Machine-learning estimates, not calculations

Crystal, Symmetry, Case, Functional, Remark, Result
2H-AlN, -, La_Al-Sc_Al pair, ML-predicted HSE06, shallow levels aren't counted, transition level above valence band (+1/0) 0.58 eV
α-Al2O3, -, carbon atom at an interstitial site beside substitutional hafnium on the aluminum sublattice, estimated HSE06, shallow levels aren't counted, -2/-3 charge-state transition energy above the VBM 7.59 eV
silicon, -, -2 state of N on Si moving with a neighbouring V_Si, ML-r2SCAN, -, migration enthalpy 2.39 eV
zinc-blende GaAs, F-43m, Ag on Ga's site next to Cu on Ga's site, ML-estimated HSE06, -, reaction energy gain for Ag_Ga(0) + Cu_Ga(-1) → Ag_Ga–Cu_Ga(-1) 0.27 eV
monoclinic ZrO2, -, B-on-Zr substitution and Ti substituting for Zr on neighbouring sites, ML-HSE06, -, binding energy for E_F pinned at the host's own trapped hole's level 0.21 eV
α-quartz silicon(IV) oxide, P3221, vanadium in an interstitial position next to a vacancy on the Si sublattice, ML-estimated HSE06 hybrid DFT, -, "binding energy of the complex ((V_Si-vanadium_i)^{×} from V_Si′ + vanadium_i^{•}, > 0 is attractive) 6.22 eV"
m-HfO2, -, first-neighbour pair formed by the Co_i defect and the Sr-on-Hf substitution, ML-predicted HSE06, -, binding energy for Sr_Hf(-2) + Co_i(+3) → Sr_Hf–Co_i(+1) 1.96 eV
hexagonal La2O3, P-3m1, C substituting for La paired with an O interstitial, ML-HSE06, -, reaction energy gain for C_La(-1) + O_i(-2) → C_La–O_i(-3) 0.92 eV
4H-SiC, P63mc, F_i-Si_i pair, estimated HSE06, -, E_B (neutral) 3.61 eV
zinc-blende ZnSe, F-43m, interstitial Ni beside interstitial Cl, surrogate HSE06, -, pair binding energy (Cl_i(+1) + Ni_i(+1) → Cl_i–Ni_i(+2)) 0.21 eV
"crystalline InGaZnO4, with Ga and Zn ordered in rows", -, complex of Al in place of one Ga atom and a P atom occupying an In site, ML-HSE06, shallow levels aren't counted, transition level above valence band (+2/0) 2.79 eV
CuAu-I ordered InGaAs2, P-4m2, "1NN complex of O at a site normally held by As with an empty As lattice site, an ordered alloy", ML-HSE06, shallow levels aren't counted, transition level for +2/0 relative to the VBM 0.5 eV
zinc-blende InP, -, substitutional Si on the In site and Cu at a site normally held by In on neighbouring sites, ML-HSE06, -, binding energy (positive if they attract) (between neutral defects) 1.52 eV
2H-MoS2, P63/mmc, Ga in place of one Mo atom paired with a K atom occupying a Mo site, ML-HSE06, -, reaction energy gain for Ga_Mo(-1) + K_Mo(-1) → Ga_Mo–K_Mo(-2) 1.22 eV
β-Ga2O3, -, B on the Ga site next to an O_i interstitial, estimated HSE06, -, binding energy (positive if they attract) (Fermi level at the conduction band's bottom) 0.63 eV
TiO2, P42/mnm, "Mn_i in charge state +3, rutile", ML-predicted r2SCAN, -, hopping barrier for long-range diffusion 1.13 eV
WSe2, -, "diffusing Pd interstitials in the +2 charge state, bulk 2H", estimated HSE06, -, hopping barrier for long-range diffusion 1.2 eV
"Hf0.5Zr0.5O2 in hafnia's polar orthorhombic form, with Hf and Zr in alternate (001) planes", -, titanium atom occupying a hafnium site beside scandium at a zirconium site, ML-estimated HSE06, -, binding energy (positive if they attract) (Sc_Zr(-1) + Ti_Hf(-2) → Sc_Zr–Ti_Hf(-3)) -0.27 eV
wurtzite GaN, P63mc, interstitial Ni atom in the first coordination shell of Li occupying one Ga site, ML-predicted HSE06, -, binding energy (positive if they attract) (Li_Ga(-2) + Ni_i(0) → Li_Ga–Ni_i(-2)) 0.99 eV
zinc-blende ZnS, -, F on the S site paired with a S vacancy in the +1 charge state, estimated HSE06, -, migration barrier 2.61 eV
BN, F-43m, complex of Re replacing a B atom and a Co interstitial, surrogate HSE06, shallow levels aren't counted, +3/+2 ionization level above the VBM 1.54 eV
In2O3, Ia-3, "migration of interstitial molybdenum, bixbyite, charge +4", ML-estimated HSE06, -, energy barrier for diffusion (excluding formation) 1.65 eV
alpha-Ge, -, Fe atom at an interstitial site paired with a Ni_i interstitial, ML-estimated HSE06, -, neutral-state association energy 0.22 eV
tetragonal SrTiO3, -, B_Sr substitution paired with an iron atom at an interstitial site, estimated HSE06, shallow levels aren't counted, ε(+1/0) referenced to the valence band edge 3.09 eV